Estimates for ideal, clean interfaces

{"compound": "R3̄ ZnSnF₆(011̄2)/I4̄2d CuGaS₂(103)", "method": "surrogate r2SCAN+rVV10", "ideal work of separation [J/m2]": 0.4}
{"compound": "Pm3̄m ScAl₃(100)/Fm3̄m LiF(100)", "method": "surrogate r2SCAN+rVV10", "remark": "this method failed a lab check: work of separation", "ideal work of separation [J/m2]": 0.6}
{"compound": "I4₁/amd TbVO₄(100)/P2₁/m V₂O₅(001)", "method": "surrogate r2SCAN+rVV10", "ideal work of separation [J/m2]": 0.5}
{"compound": "Cmcm NbB(010)/I4₁/amd YPO₄(110)", "method": "surrogate r2SCAN+rVV10", "remark": "this method failed a lab check: work of separation", "ideal work of separation [J/m2]": 1.6}
{"compound": "P4/mmm NbIr(101)/I4/m Nb₄N₅(100)", "method": "surrogate r2SCAN+rVV10", "ideal work of separation [J/m2]": 2.7}
{"compound": "Pm3̄m AuZn(110)/P6₃/mmc LiO(101̄2)", "method": "surrogate r2SCAN+rVV10", "remark": "this method failed a lab check: work of separation", "ideal work of separation [J/m2]": 2.4}
{"compound": "Im-3m Ir3Ge7(110) on P4/mmm SrNb4O6(001)", "method": "surrogate r2SCAN+rVV10", "ideal work of separation [J/m2]": 1.4}
{"compound": "Cmcm ZrSi2(001) on P63/mmc Ru(0001)", "method": "surrogate r2SCAN+rVV10", "ideal work of separation [J/m2]": 4.3}